Approximate values from a learned model for possibly hypothetical materials (not calculations)

ML-r2SCAN predicts that ZrCu2ZnGa (P3m1) has a single-crystal elastic constant C13 of 83 GPa.
ML-r2SCAN gives Ti5Mn4Ga (P4/mmm) a single-crystal elastic constant C13 of 64 GPa.
ML-r²SCAN+U gives FeH4VBP2O8(OH) (P21/c) a single-crystal elastic constant C13 of 34 GPa.
ML-r²SCAN+rVV10 gives Ra2LiCoPo4 (P4/nmm) a single-crystal elastic constant C13 of 20 GPa.
ML-r2SCAN predicts that La5RuSb2 (R-3m) has a single-crystal elastic constant C13 of 35 GPa.
ML-r2SCAN gives YLu2Be2Mo2C4 (P-1) a single-crystal elastic constant C13 of 83 GPa.
ML-r2SCAN gives Ti2HfAl (P4/mmm) a single-crystal elastic constant C13 of 85 GPa.
ML-r2SCAN predicts that BaNiAuGa2 (P4/nmm) has a single-crystal elastic constant C13 of 61 GPa.
ML-r²SCAN+U gives YGdSc2O6 (R3) a single-crystal elastic constant C13 of 106 GPa.
ML-r2SCAN predicts that CaSnSeO6 (P312) has a single-crystal elastic constant C13 of 56 GPa.
ML-r2SCAN predicts that HfScTa2Ge2 (I4mm) has a single-crystal elastic constant C13 of 82 GPa.
ML-r2SCAN predicts that YAl2Au4 (I4/mmm) has a single-crystal elastic constant C13 of 88 GPa.
ML-r2SCAN gives Cr2CoRh (I4/mmm) a single-crystal elastic constant C13 of 115 GPa.
ML-r2SCAN gives Rh3Au2Bi (P-3m1) a single-crystal elastic constant C13 of 126 GPa.
ML-r²SCAN+rVV10 gives GaCl2F (Pnna) a single-crystal elastic constant C13 of 6 GPa.
ML-r2SCAN gives ordered Ta2.5Nb0.5Ni (P-4m2) a single-crystal elastic constant C13 of 114 GPa.
ML-r2SCAN predicts that HfFe6Si4 (P-3m1) has a single-crystal elastic constant C13 of 87 GPa.
ML-r2SCAN gives Zn3Co3Au2 (I4/mmm) a single-crystal elastic constant C13 of 134 GPa.
ML-r2SCAN gives DyPtIn (P-62m) a single-crystal elastic constant C13 of 99 GPa.
ML-r2SCAN predicts that Pd4Pt3 (I4/mmm) has a single-crystal elastic constant C13 of 190 GPa.
ML-r²SCAN+rVV10 and r²SCAN gives ordered CdTe0.5S0.5 (P-4m2) a single-crystal elastic constant C13 of 47 GPa.
ML-r2SCAN predicts that ScZrCu4Ga2 (P4/mmm) has a single-crystal elastic constant C13 of 110 GPa.
ML-r²SCAN+rVV10 predicts that Rb2KPaSe4 (P2/m) has a single-crystal elastic constant C13 of 19 GPa.
ML-r²SCAN+rVV10 gives C6H6I2N2Te (P-1) a single-crystal elastic constant C13 of 8 GPa.